Estimated by a model fitted to DFT

{"formula": "Y(0001) coating on La₂SiO₅(100)", "xc": "estimated r2SCAN+rVV10", "remark": "this method failed a lab check: a work of adhesion's change between two substrates", "reversible work per unit area to separate the interface into two free surfaces [J m-2]": 1.4}